LaB₂O₄Br in P1̄ / ML-r2SCAN / compression modulus 65 GPa
Mn₅C₄N in Amm2 / ML-PBEsol / compression modulus 328 GPa
YZn5Ir2 in Immm / ML-r2SCAN / compression modulus 113 GPa
Li₂OBr₂ in P3̄m1 / ML-r2SCAN+rVV10 / compression modulus 22.7 GPa